1. Cu3Mo2O9 (space group P-1), (2-11) surface: ML-r2SCAN+U E_surf 0.42 J/m2
2. In7AlO12 (space group C2/c), O migration by the vacancy mechanism, charge: -2, path: the easiest: ML-r2SCAN on a learned potential's paths diffusion energy barrier 0.97 eV
3. AuTcSc4 (space group C2/c, #15): ML-r2SCAN plasma frequency 1.86 eV
4. Cu2ScGaS4 (space group I-4), S on Cu's site: ML-r2SCAN with HSE06 band edges (remark: further charges may be stable) charge-state transition level (0/-) referenced to the VBM 0.84 eV
5. GaScCa2Se5 (space group Cmc21, #36), (110) surface plane, from the bulk band edges: ML-r2SCAN E_vac − E_VBM 5.93 eV
6. crystalline Be3Ti/Al2O3 stack, interfacial oxygen 4.5 nm⁻²: ML-r2SCAN (remark: a learned potential made the glass) ideal work of separation with unrelaxed surfaces 2.52 J/m2
7. Sn(100)/rock salt-structured ZrN(001) interface: ML-r2SCAN+rVV10 (remark: this method failed a lab check) work of separation W_sep 1.54 J/m2
8. Al2SiTe6 (space group C2/c, #15): ML-r2SCAN and r2SCAN+rVV10 ε_s 11.1